Estimates for ideal, clean interfaces

When R3m NiS(11-20) on I4/m Ti<sub>5</sub>Se<sub>4</sub>(110) is calculated with estimated r2SCAN+rVV10, the ideal work of separation is 1.11 J m-2.

When Pm-3m NdZn(100) on R-3c Al<sub>2</sub>O<sub>3</sub>(11-23) is calculated with estimated r2SCAN+rVV10 (remark: this method failed a lab check: work of separation), the ideal work of separation is 2.28 J m-2.

We ran estimated r2SCAN+rVV10 on I4<sub>1</sub>/amd ThCl<sub>4</sub>(100) on P-3m1 Ge<sub>2</sub>Sb<sub>2</sub>Te<sub>5</sub>(0001) and found that its ideal work of separation is 0.17 J m-2.

When F-43m GaSb(110) on P6<sub>3</sub>mc CdSe(11-20) is calculated with estimated r2SCAN+rVV10, the ideal work of separation is 0.38 J m-2.

We ran estimated r2SCAN+rVV10 on Fm-3m Ni(110) on P-3m1 CaO<sub>2</sub>H<sub>2</sub>(0001) (remark: this method failed a lab check: work of separation) and found that its ideal work of separation is 0.71 J m-2.

When P63/mmc Zr(10-10) on Pm-3m HoHg(110) is calculated with estimated r2SCAN+rVV10, the ideal work of separation is 2.67 J m-2.

We ran estimated r2SCAN+rVV10 on Pm-3m LaZn(100) on Immm V<sub>3</sub>B<sub>4</sub>(001) and found that its ideal work of separation is 3.49 J m-2.

We ran estimated r2SCAN+rVV10 on P4/mbm Nb3Si2(100) on I4/m Ta4N5(001) and found that its ideal work of separation is 3.35 J m-2.

We ran estimated r2SCAN+rVV10 on Fm-3m BaS(100) on R-3m RbErO<sub>2</sub>(0001) and found that its ideal work of separation is 0.16 J m-2.

We ran estimated r2SCAN+rVV10 on P6<sub>3</sub>/mmc Hf(10-10) on I4/mmm SrGa<sub>4</sub>(112) and found that its ideal work of separation is 2.6 J m-2.

We ran estimated r2SCAN+rVV10 on R-3m HgIn(01-12) on Pm-3m MgAu(110) and found that its ideal work of separation is 1.39 J m-2.

We ran estimated r2SCAN+rVV10 on Fd-3m LuRh<sub>2</sub>(100) on P4<sub>2</sub>/mnm IrO<sub>2</sub>(100) and found that its ideal work of separation is 4.77 J m-2.

We ran estimated r2SCAN+rVV10 on P6/mmm NbB2(0001) on I-42d CuAlSe2(101) (remark: this method failed a lab check: work of separation) and found that its ideal work of separation is 2.38 J m-2.

When R-3m SrCN<sub>2</sub>(01-12) on Pca2<sub>1</sub> CoAsS(120) is calculated with estimated r2SCAN+rVV10, the ideal work of separation is 0.61 J m-2.

We ran estimated r2SCAN+rVV10 on Pm-3m SrHg(110) on Fm-3m LaBi(100) and found that its ideal work of separation is 1 J m-2.

When Ir(111)/NaCl(110) is calculated with estimated r2SCAN+rVV10 (remark: this method failed a lab check: a work of adhesion's change between two substrates), the ideal work of separation is 0.61 J m-2.

When R-3m Ti<sub>5</sub>Al<sub>2</sub>C<sub>3</sub>(0001) on Fm-3m YB<sub>12</sub>(110) is calculated with estimated r2SCAN+rVV10, the ideal work of separation is 5.53 J m-2.

We ran estimated r2SCAN+rVV10 on Re(0001)/NaF(001) (remark: this method failed a lab check: a work of adhesion's change between two substrates) and found that its ideal work of separation is 0.41 J m-2.

When Pnnm CrB<sub>4</sub>(001) on P6<sub>3</sub>/mmc Ti<sub>2</sub>GaC(0001) is calculated with estimated r2SCAN+rVV10, the ideal work of separation is 5.25 J m-2.

We ran estimated r2SCAN+rVV10 on C2/c SrSiO<sub>3</sub>(11-1) on Pnma YAlO<sub>3</sub>(001) and found that its ideal work of separation is 0.86 J m-2.

We ran estimated r2SCAN+rVV10 on P-3m1 TiSe2(0001) on P-3m1 Zr5Te6(10-10) and found that its ideal work of separation is 0.27 J m-2.

We ran estimated r2SCAN+rVV10 on R-3m Bi4Se3(0001) on Fm-3m Pt(111) and found that its ideal work of separation is 1.67 J m-2.

When Pm-3m FeNi<sub>3</sub>(100) on Pnma GeS(100) is calculated with estimated r2SCAN+rVV10 (remark: this method failed a lab check: work of separation), the ideal work of separation is 2.2 J m-2.

We ran estimated r2SCAN+rVV10 on Immm Ti<sub>3</sub>B<sub>4</sub>(001) on Pm-3m TlBr(110) (remark: this method failed a lab check: work of separation) and found that its ideal work of separation is 1.13 J m-2.